## CsRb₂Sr₂LiCl₈ (No. 74)
ML-r2SCAN+rVV10 results
hole effective mass: 4.6 mₑ

## SrWSiN₄ (No. 1)
ML-r²SCAN results
hole effective mass: 2.09 mₑ

## CsH₂SeI (No. 51)
ML-r2SCAN+rVV10 results
hole effective mass: 1.35 mₑ

## Cu₂CoF₉ (No. 164)
ML-r2SCAN+U results
hole effective mass: 3.3 mₑ

## Al₉Tl₂VIn₄Sb₁₂P₄ (No. 2)
ML-r2SCAN+rVV10 results
hole effective mass: 0.80 mₑ

## SrPr₂AsO₆ (No. 156)
ML-r²SCAN results
hole effective mass: 5.4 mₑ

## C₁₀H₉F₂S₃O (No. 2)
ML-r2SCAN+rVV10 results
hole effective mass: 5.9 mₑ

## ordered SnTe₀.₅S₁.₅ (No. 12)
ML-r2SCAN+rVV10 results
hole effective mass: 0.75 mₑ

## PdSiO4 (Cmcm)
ML-r²SCAN results
hole effective mass: 2.16 mₑ

## C₁₈H₁₂N₄ (No. 2), carriers: holes
ML-HSE06 with spin-orbit coupling where it matters, averaged at 300 K, over all directions results
direction-averaged hole mass from HSE06: 4.4 mₑ

## TiVSe₃ (No. 148)
ML-r²SCAN results
hole effective mass: 1.29 mₑ

## Si₁₄H₆K₂O₁₈Tb₂ (No. 2)
ML-r2SCAN+rVV10 results
hole effective mass: 3.09 mₑ

## Cu2SnSiS4 (P3121)
an ML model of a calculation of effective masses (r2SCAN on HSE06+D3's structure, without spin-orbit coupling) results
mean hole effective mass mh*: 1.28 mₑ

## NH4H2NpO4 (P212121)
ML-r2SCAN+rVV10 results
hole effective mass: 16.3 mₑ

## ThVSbO₆ (No. 163)
ML-r2SCAN+U results
hole effective mass: 8.5 mₑ

## K₂BaBr₄ (No. 18)
ML-r2SCAN+rVV10 results
hole effective mass: 4.4 mₑ

## Cs5CdCl8 (Cmmm)
ML-r2SCAN+U+rVV10 results
hole effective mass: 7.4 mₑ

## Cs₂AgKF₄ (No. 31)
ML-r²SCAN results
hole effective mass: 6.7 mₑ

## K2MgNiF6 (P4/mmm)
ML-r2SCAN+U results
hole effective mass: 12.3 mₑ

## C₇H₆CdP₄Cl₂ (No. 14)
ML-r2SCAN+rVV10 results
hole effective mass: 3.05 mₑ

## Ga₇RhTi₈O₂₈ (No. 1)
ML-r²SCAN results
hole effective mass: 13.5 mₑ

## Np(PO4)Cl (C2/m)
ML-r2SCAN+U results
hole effective mass: 8.4 mₑ

## NaSrLiMg₂Sn₂ (No. 5)
ML-r²SCAN results
hole effective mass: 0.283 mₑ

## MoSb₁₄O₂₄ (No. 1)
an ML model of a calculation of effective masses (r2SCAN on HSE06's structure, without spin-orbit coupling) results
mean hole effective mass mh*: 11.6 mₑ

## Ni₄O(AsO₄)₂ (No. 14)
ML-r2SCAN+U results
hole effective mass: 11.4 mₑ

## CsRbAg₂Ru₂I₁₂ (No. 36)
ML-r2SCAN+rVV10 results
hole effective mass: 2.16 mₑ

## GdSb₄Te₆Cl₃ (No. 4)
ML-r2SCAN+rVV10 results
hole effective mass: 0.65 mₑ

## K₄(O₂)₆N (No. 204)
ML-r²SCAN results
hole effective mass: 4.2 mₑ

## C14H13N3OTa (P-1)
ML-r2SCAN+rVV10 results
hole effective mass: 10.7 mₑ

## RbCaAl₃Si₅O₁₆ (No. 143)
ML-r2SCAN+rVV10 results
hole effective mass: 10.3 mₑ

## RbNaOs₂Se₄S₄ (No. 15)
ML-r²SCAN results
hole effective mass: 3.14 mₑ

## Ca₂CeH₈ (No. 71)
ML-r²SCAN results
hole effective mass: 0.98 mₑ